Surrogate-model predictions

compound & theory & remark & work of separation [J/m2] \\
\hline
Al (001) on a Na$_{2}$O (111) substrate & surrogate r²SCAN+rVV10 & this method failed a lab check: a work of adhesion's change between two substrates & 0.43 \\
orthorhombic CaSnO$_{3}$ (001) covered by cubic PbTiO$_{3}$ (110) & surrogate r²SCAN+rVV10 & - & 2.74 \\